Approximate values from a learned model for known or invented materials (not first-principles results):

Calculations on a crystalline Ru3NC4/a-ZrO2 gate stack with ML-r2SCAN (remark: a learned potential made the glass) yield a work of adhesion Wad for rigid separation of 2.00 J/m².